Output of a DFT surrogate for materials that may not exist (not first-principles results).

| crystal | symmetry | theory | magnetisation [T] |
|---|---|---|---|
| CoZnSc2AlO7 | P63mc | ML-r2SCAN+U | 0.001 |
| VCo4H5 | I4/m | ML-r²SCAN | 0.547 |
| Li2PuBr6 | P42/mnm | ML-r²SCAN | 0.182 |
| Cs2Sr4Pu2Hf2O15 | P-1 | ML-r2SCAN+U | 0.075 |